Estimated by a model fitted to DFT

Ni2B(110) on a Nb(110) substrate by ML-predicted r²SCAN+rVV10 => work of separation W_sep 4.6 J/m^2
SrAu2O4(112) on a SrSe(100) substrate by ML-predicted r²SCAN+rVV10 => work of separation W_sep 0.9 J/m^2
HoHg(100) on a LiGa(111) substrate by ML-predicted r²SCAN+rVV10 => work of separation W_sep 1.8 J/m^2
ThSiO4(110) on a ZnSiN2(100) substrate by ML-predicted r²SCAN+rVV10 => work of separation W_sep 1.3 J/m^2
LaCd(110) on a Pd3Te2(010) substrate by ML-predicted r²SCAN+rVV10 => work of separation W_sep 2.4 J/m^2
Pb(111) bonded to Pt-terminated PtCoO2(0001) (delafossite structure) by ML-predicted r²SCAN+rVV10 (remark: this method has passed no lab check, and failed one on pairs that react) => work of separation W_sep 3.5 J/m^2
ScNi2(100) on a CsPbF3(100) substrate by ML-predicted r²SCAN+rVV10 (remark: this method failed a lab check: work of separation) => work of separation W_sep 2.5 J/m^2
Ti5Si3(10-10) on a Mo3Ge(100) substrate by ML-predicted r²SCAN+rVV10 => work of separation W_sep 4.4 J/m^2
P63/mmc Dy(10-10) on I4/mmm K2HgO2(001) by ML-predicted r²SCAN+rVV10 (remark: this method failed a lab check: work of separation) => work of separation W_sep 1.5 J/m^2
AlB2(10-12) on a GaSb(100) substrate by ML-predicted r²SCAN+rVV10 (remark: this method failed a lab check: work of separation) => work of separation W_sep 1.6 J/m^2
Ti(0001) bonded to Zr-terminated Zr2SnC(0001) (211 MAX structure) by ML-predicted r²SCAN+rVV10 (remark: this method has passed no lab check, and failed one on pairs that react) => work of separation W_sep 3.9 J/m^2
YbIn(110) on a TaO2(100) substrate by ML-predicted r²SCAN+rVV10 => work of separation W_sep 1.3 J/m^2
Pt3Te4(0001) on an Ir(111) substrate by ML-predicted r²SCAN+rVV10 => work of separation W_sep 2 J/m^2
NdS(100) on a Cu(110) substrate by ML-predicted r²SCAN+rVV10 => work of separation W_sep 1.6 J/m^2
BaSnO3(110) on an Au2O3(110) substrate by ML-predicted r²SCAN+rVV10 => work of separation W_sep 2.3 J/m^2
ZrW2(110) on a Mo(110) substrate by ML-predicted r²SCAN+rVV10 => work of separation W_sep 5.2 J/m^2
La(111) on BaO-ended BaSnO3(001) (cubic perovskite structure) by ML-predicted r²SCAN+rVV10 (remark: this method failed a lab check: a work of adhesion's change between two substrates) => work of separation W_sep 1.2 J/m^2
Li2Te(110) on a GaAs(110) substrate by ML-predicted r²SCAN+rVV10 => work of separation W_sep 0.4 J/m^2
PtAl(111) on a Tl2PtCl6(111) substrate by ML-predicted r²SCAN+rVV10 (remark: this method failed a lab check: work of separation) => work of separation W_sep 1 J/m^2
LaSe(100) on a LiO(10-12) substrate by ML-predicted r²SCAN+rVV10 (remark: this method failed a lab check: work of separation) => work of separation W_sep 4 J/m^2
I-4 Ni3P(110) on Fd-3m TiW(100) [bcc (100)] by ML-predicted r²SCAN+rVV10 => work of separation W_sep 3.9 J/m^2
AuZn(100) on an In2Ge2O7(110) substrate by ML-predicted r²SCAN+rVV10 (remark: this method failed a lab check: work of separation) => work of separation W_sep 1.8 J/m^2
NbTe2(20-1) on a MgPSe3(0001) substrate by ML-predicted r²SCAN+rVV10 (remark: this method failed a lab check: work of separation) => work of separation W_sep 0.3 J/m^2
Mo3Ga(100) on a TiW(100) [bcc (100)] substrate by ML-predicted r²SCAN+rVV10 => work of separation W_sep 4.7 J/m^2
I4/mmm Ba2ZrO4(001) on P4/nmm SnO(001) by ML-predicted r²SCAN+rVV10 => work of separation W_sep 0.3 J/m^2
Fddd BaAu2P4(011) on R-3m B(10-11) by ML-predicted r²SCAN+rVV10 => work of separation W_sep 2 J/m^2
SnS(100) on a Na2O(111) substrate by ML-predicted r²SCAN+rVV10 => work of separation W_sep 0.3 J/m^2
TiRu(100) on a Ca4As2O(001) substrate by ML-predicted r²SCAN+rVV10 (remark: this method failed a lab check: work of separation) => work of separation W_sep 2 J/m^2
K(110) on CoSi(110) (FeSi structure) by ML-predicted r²SCAN+rVV10 (remark: this method has passed no lab check, and failed one on pairs that react) => work of separation W_sep 1.3 J/m^2
Fd-3m ZrMo2(111) on Pm-3m ZrRh3(111) by ML-predicted r²SCAN+rVV10 => work of separation W_sep 5.3 J/m^2
CdGeAs2(100) on a CrN(100) substrate by ML-predicted r²SCAN+rVV10 => work of separation W_sep 1 J/m^2
VH2(111) on an AlAs(110) substrate by ML-predicted r²SCAN+rVV10 (remark: this method failed a lab check: work of separation) => work of separation W_sep 0.9 J/m^2